Crystal & Space group & Case & Method & κ$_L$ (isotopically pure) [W/m-K] \\
\hline
VP4O12 & Pbcn & at 300 K & ML-r2SCAN+U & 2.31 \\